# Output of a DFT surrogate for known or invented materials (not first-principles results)

Calculations on Ba2 Ca2 Ga1 La2 Sb1 (Pmm2) with ML-r²SCAN yield a cohesive energy including spin-orbit coupling of 3.2 eV/atom.

Calculations on Mg3ZnNiRu (Imm2) with ML-r²SCAN yield an interband imaginary permittivity ε″ at 3 eV of 13.